# Surrogate-model predictions for materials that may not exist (not simulated directly)

When non-crystalline (SiO2)0.793(Y2O3)0.087(CaO)0.12 is calculated with ML-r²SCAN with HSE06's shift (remark: a learned potential made the glass; this method failed a lab check), the predicted Tauc optical gap is 6.7 eV.

When NbGd5Bi3O14 [C2] is calculated with ML-r²SCAN, the heat of formation is -2.9 eV/atom.

When the (100) surface of PdNb2O6 [C2/c] is calculated with ML-r²SCAN, the surface energy is 0.7 J m⁻².

We ran ML-r²SCAN+rVV10 on the Tl (10-10)/ML WSSe (S side down) contact and found that its work of adhesion W_adh for rigid separation is 0.4 J m⁻².

When CaMo4O6 [Cmcm] is calculated with ML-r²SCAN, the rigidity modulus is 83 GPa.

We ran ML-r²SCAN+rVV10 on the (010) face of MoTiO4F2 [Pc] and found that its ionization energy is 8.8 eV.

We ran ML-r²SCAN on Ba4Sb6O19 [I23] (remark: without LO-TO splitting) and found that its highest-frequency Γ mode without LO–TO splitting is 758 cm⁻¹.

We ran ML-r²SCAN+rVV10 on non-crystalline LaO1.036N0.309 (remark: a learned potential made the glass) and found that its Young's modulus (Y) is 69 GPa.